Estimated by a model fitted to DFT

| formula | functional | remark | interface separation energy [J/m^2] |
|---|---|---|---|
| Pmc21 AlGaN2(100) [wurtzite (11-20)] on P21/c Mg3P2O8(011) | surrogate r2SCAN+rVV10 | - | 1 |
| P42/nmc HfO2(100) on I4/mmm KrF2(112) | surrogate r2SCAN+rVV10 | - | 0.9 |
| P63/mmc Nd(0001) on P-3m1 BaMg2P2(0001) | surrogate r2SCAN+rVV10 | this method failed a lab check: work of separation | 1.4 |
| WC(10-10)/PdAs₂(100) | surrogate r2SCAN+rVV10 | - | 2 |